These calculated values have been blurred a little, so none is exact

Mg substituting for Hf and the Zr-on-Hf substitution side by side in polar orthorhombic HfO2 was studied in approximate HSE06 (remark: the host may rearrange around Mg_Hf(0)), where its binding energy (positive if they attract) (between neutral defects) equals 1.12 eV.
The Cl_O-N_O pair in monoclinic ZrO2 was studied in approximate HSE06, where its binding energy (positive if they attract) (Cl_O(0) + N_O(-1) → Cl_O–N_O(-1)) equals 0.27 eV.